Learned estimates of DFT results for real and hypothetical materials.

Crystal, Symmetry, Functional, Remark, Predicted band gap [eV]
AuTa4Te8, "P6_3/mmc, #194", ML-DFT (r2SCAN), -, 0.00
Al3As4GaNSSb, "Fdd2, #43", ML-DFT (r2SCAN), -, 0.55
Bi2Ni2O5, "C2/m, #12", ML-DFT (r2SCAN), -, 1.14
AlB, "P31m, #157", ML-r2SCAN+rVV10, -, 0.00
Ag3Ir2Au2, R-3, ML-DFT (r2SCAN), -, 0.00
Bi2IrPb2Pd5Se4, "C2, #5", ML-DFT (r2SCAN), -, 0.00
N3TaZr, "Ibca, #73", ML-DFT (r2SCAN), -, 1.23
Sr2HoTaO6, P42/m, ML-DFT (r2SCAN), 4f levels left out, 4.33
Hf5Mg5CrSb3, I4/mcm, ML-DFT (r2SCAN), -, 0.00
Hf2ZrTi6N9, C2/m, ML-DFT (r2SCAN), -, 0.00
Ga2Sb3Sn3Ti8, "P1, #1", ML-DFT (r2SCAN), -, 0.00
B2Pt, "I4/mmm, #139", ML-DFT (r2SCAN), -, 0.00